A fitted model's guesses (not simulated directly).

Formula	Symmetry	Functional	mdh* [m0]
Ca3Te2S	Immm	ML-r²SCAN+rVV10	0.71
La2OSe2	#72	ML-r²SCAN+rVV10	1.21
rubidium lithium iridium chloride RbLi2IrCl6	#148	ML-r²SCAN+rVV10	10.1
CsBaPS4	#11	ML-r²SCAN+rVV10	3.10
C14H32La2O28	#2	ML-r²SCAN+rVV10	10.9
FrGe2Co2F9	R3m	ML-r²SCAN+U	12.1
K6CaCd4NiF18	P1	ML-r²SCAN+U	7.4
Tb2SePo2	#14	ML-r2SCAN	0.46
MgCaCo5O12	P1	ML-r²SCAN+U+rVV10	7.2
bismuth yttrium indium oxide Bi7YIn8O24	#164	ML-r2SCAN	8.1
NH4Sn(HAsO4)F	Pnma	ML-r²SCAN+rVV10	5.3
sodium indium vanadium fluoride NaIn2VF6	#166	ML-r²SCAN+U	11.7